Crystal  Space group  Functional  Remark  ω_max(Γ) [cm-1]
cubic hafnium tin oxide Hf3SnO8  P-43m, #215  ML-PBEsol  without LO-TO splitting  711
Lu4Ge3S12  R3c  ML-r2SCAN  without LO-TO splitting  419
monoclinic PbNi(PO4)2  C2/c, #15  ML-r2SCAN  without LO-TO splitting  1158
cubic Sc2W2Se3O6  P-43n, #218  ML-r2SCAN  without LO-TO splitting  877
rhombohedral terbium titanium vanadium nitride TbTiVN4  R3m, #160  ML-r2SCAN  without LO-TO splitting  848
hexagonal Mg3SeO6  P63/mcm, #193  ML-r2SCAN  without LO-TO splitting  778
monoclinic Sr3CaB8O16  P2, #3  ML-r2SCAN  without LO-TO splitting  1551
monoclinic Ca2C2O4  P21/c, #14  ML-r2SCAN  without LO-TO splitting  1620